* ZrMo2 on GaN(000-1): ML-r2SCAN with HSE06 band edges (remark: this method failed a lab check) electron barrier 0.46 eV
* VSn2/In2AsP(001): ML-r2SCAN with HSE06 band edges (remark: this method failed a lab check) electron barrier 0.03 eV
* ErS/ZnO(000-1): ML-r2SCAN with HSE06 band edges (remark: this method failed a lab check; 4f levels left out) electron barrier 0.05 eV
* TiIr on SiGe(001): ML-r2SCAN with HSE06 band edges (remark: this method failed a lab check) electron barrier 0.57 eV